Within ML-DFT-PBEsol, the (001) surface plane of Sr2HfO4 [I4/mmm, no. 139] is found to have an E_vac − E_VBM of 4.31 eV. The (110) surface plane of Sr3Y2P4 [Pnnm, no. 58] was studied in ML-DFT (r2SCAN), where its E_vac − E_VBM equals 3.03 eV. The (0001) surface of CuMg6O7 [P-3m1] was studied in ML-r²SCAN+U, where its E_vac − E_VBM equals 5.43 eV. Within ML-DFT (r2SCAN), the (100) surface of Sr3GaN3 [C2/m] is found to have an E_vac − E_VBM of 2.02 eV. The (0001) surface plane of HgAsTeSeI [R-3m, no. 166] was studied in ML-r²SCAN+rVV10, where its E_vac − E_VBM equals 5.69 eV. Within ML-r²SCAN+rVV10, the (11-20) surface plane of ZnZrN2 [P63/mmc, no. 194] is found to have an E_vac − E_VBM of 4.37 eV. The (131) surface plane of Ba7CaCo4N8 [C2/m, no. 12] was studied in ML-r²SCAN+rVV10, where its E_vac − E_VBM equals 2.21 eV. Within ML-r²SCAN+rVV10, the (110) surface plane of BaSrAuBi [F-43m, no. 216] is found to have an E_vac − E_VBM of 3.28 eV. Within ML-DFT (r2SCAN), the (111) surface of BaCu6Ge2S8 [Pbcm] is found to have an E_vac − E_VBM of 4.62 eV. Within ML-r²SCAN+rVV10, the (010) surface plane of HoIn11N12 [Pmc21, no. 26] (remark: 4f levels left out) is found to have an E_vac − E_VBM of 5.24 eV. Within ML-DFT (r2SCAN), the (111) surface plane of Sr3P2 [Pnma, no. 62] is found to have an E_vac − E_VBM of 2.48 eV. Within ML-DFT (r2SCAN), the (0001) surface plane of TiNi4O8 [R-3m, no. 166] is found to have an E_vac − E_VBM of 4.91 eV. The (311) surface plane of rock salt RaO was studied in ML-DFT-PBEsol, where its E_vac − E_VBM equals 2.70 eV. The (0001) surface of TiMnO3 [R-3] was studied in ML-r²SCAN+U+rVV10, where its E_vac − E_VBM equals 4.47 eV. Within ML-DFT (r2SCAN), the (131) surface plane of TlCd2F5 [Cmcm, no. 63] is found to have an E_vac − E_VBM of 6.97 eV. Within ML-DFT (r2SCAN), the (0001) surface plane of NaAl2TaN4 [R-3m, no. 166] is found to have an E_vac − E_VBM of 1.45 eV. Within ML-r²SCAN+rVV10, the (10-1) surface of K6AlSb3 [P21/m] is found to have an E_vac − E_VBM of 2.22 eV. The (001) surface of GeSn2O5 [C2/c] was studied in ML-r²SCAN+U, where its E_vac − E_VBM equals 5.92 eV. The (110) surface plane of Cs2RbYH4F2 [I4/mmm, no. 139] was studied in ML-DFT (r2SCAN), where its E_vac − E_VBM equals 3.87 eV. The (21-34) surface of In6MoO12 [R-3] was studied in ML-DFT (r2SCAN), where its E_vac − E_VBM equals 6.54 eV. Within ML-DFT (r2SCAN), the (110) surface plane of ZrSnO4 [I41/amd, no. 141] is found to have an E_vac − E_VBM of 7.64 eV. Within ML-r²SCAN+rVV10, the (001) surface plane of Ag2HfS3 [C2/m, no. 12] is found to have an E_vac − E_VBM of 5.26 eV. The (021) surface of KPuO(AsO4) [C2/c] was studied in ML-r²SCAN+U, where its E_vac − E_VBM equals 5.29 eV. The (100) surface of SrLaCuN2 [I41/amd] was studied in ML-DFT (r2SCAN), where its E_vac − E_VBM equals 2.48 eV.